Surrogate-model predictions

When the nearest-neighbour pair of the Si-on-Ga substitution and one N atom in an interstitial position in zinc-blende GaAs is calculated with estimated HSE06, the binding energy of the pair in charge state +1 is 0.39 eV.